ML-DFT (r2SCAN) gives a neutral W vacancy in WCr3 (space group P63/mmc) (W-rich) a formation energy of 3.27 eV. ML-DFT (r2SCAN) predicts that RhPb2 on α-Ga2O3(0001) has an interface energy of 1.15 J/m².